Learned estimates of DFT results for materials that may not exist (not calculations)

Formula & Space group & Case & Theory & Remark & Result \\
\hline
crystalline Zr3N on amorphous Al2O3 & - & - & ML-DFT-r2SCAN & a learned potential made the glass; this method failed a lab check & WF_eff 3.6 eV \\
tetragonal Pt$_2$SeS & P$\bar{4}$m2, No. 115 & - & ML-DFT-r2SCAN & - & bulk modulus 128 GPa \\
monoclinic Lu$_2$ZnMnO$_6$ & C2/c, No. 15 & - & ML-r2SCAN+U & without LO-TO splitting & highest optical phonon frequency at Γ 682 cm^-1 \\
triclinic CaZnP$_2$O$_7$ (100) & P$\bar{1}$, No. 2 & from the bulk band edges & ML-DFT-HSE06 & - & valence band maximum below the vacuum level 9.0 eV \\
hexagonal Ba$_3$Cr$_2$O$_3$S$_4$ (11$\bar{2}$0) & P6$_3$, No. 173 & from the bulk band edges & ML-DFT-r2SCAN & - & valence band maximum below the vacuum level 3.3 eV \\
monoclinic Fe$_2$P$_3$O$_{10}$Cl & C2, No. 5 & - & ML-DFT-r2SCAN & - & bulk modulus 26 GPa \\
Ba2MnLaO6 & Fm-3m & - & ML-DFT-HSE06 & - & predicted energy gap 0.0 eV \\
Ag(100) contact to ML PtS$_2$ & - & - & ML-r2SCAN+rVV10 with HSE06 band edges & this method failed a lab check & n-type SBH 0.8 eV \\
interface of InGaAs (In content 62.5%) with Al$_{0.875}$Ga$_{0.125}$As$_{0.8125}$P$_{0.1875}$, coherently strained to (001)-oriented GaAs & - & - & ML-HSE06+SOC & this method failed a lab check & band offset VBM(In$_{0.625}$Ga$_{0.375}$As) − VBM(Al$_{0.875}$Ga$_{0.125}$As$_{0.8125}$P$_{0.1875}$) 0.8 eV \\
amorphous Zr86P14 & - & - & ML-DFT-r2SCAN & a learned potential made the glass & material density 6.4 g/cm^3 \\
tetragonal Fr$_2$RbTaSe$_4$ & I$\bar{4}$2m, No. 121 & - & ML-r2SCAN+rVV10 & - & conduction-band effective mass 1.1 m_0 \\
monoclinic NaCr$_5$Se$_8$ & C2/m, No. 12 & $\mathrm{V_{Se}}$ defect & ML-r2SCAN+rVV10 with HSE06 band edges & further charges may be stable & charge-state transition level (0/1-) referenced to the VBM 0.9 eV \\